Rough figures, taken from calculations and perturbed at random

diamond, substitutional S on the C site paired with substitutional As on the C site at nearest-neighbour distance by approximate HSE06 -> binding energy of the +2 complex -1.36 eV
alpha-quartz SiO2 (P3221), Sn-on-Si substitution as a nearest neighbour of a vacant Si site by approximate HSE06 (remark: Sn_Si–v_Si(0) may not be converged; Sn_Si–v_Si can rearrange into a lower defect) -> binding energy (positive if they attract) (Sn_Si(0) + v_Si(0) → Sn_Si–v_Si(0)) 1.51 eV
monoclinic HfO2 (P21/c), substitutional Al on the Hf sublattice next to a Ta atom occupying a Hf site by approximate HSE06 -> fixed-charge binding energy for Al_Hf(-1) + Ta_Hf(-1) → Al_Hf–Ta_Hf(-2) -0.24 eV
α-Al2O3, complex of substitutional F on the O sublattice and a Hf atom occupying an Al site by approximate HSE06 -> pair binding energy (F_O(-1) + Hf_Al(-1) → F_O–Hf_Al(-2)) 2.44 eV
wurtzite GaN (P63mc), C occupying one Ga site as a nearest neighbour of Ca substituting for Ga by approximate HSE06 -> binding energy for C_Ga(+1) + Ca_Ga(0) → C_Ga–Ca_Ga(+1) 1.69 eV
wurtzite AlN, Ca on Al's site next to Sc on Al's site by approximate HSE06 -> binding energy (positive if they attract) (Ca_Al(+1) + Sc_Al(0) → Ca_Al–Sc_Al(+1)) 0.14 eV
Hf0.5Zr0.5O2 in hafnia's polar orthorhombic form, with Hf and Zr in alternate (001) planes, C replacing an O atom paired with substitutional Si on the Hf sublattice by approximate HSE06 (remark: the host may rearrange around C_O–Si_Hf(+6); C_O–Si_Hf(+6) may not be converged; the host may rearrange around C_O(+6); C_O(+6) may not be converged) -> binding energy (positive if they attract) (Fermi level at the host's own trapped hole's level) 2.2 eV
diamond cubic Si, extra, interstitial Cu atom beside Ga replacing a Si atom by approximate HSE06 -> neutral complex dissociation energy 1.77 eV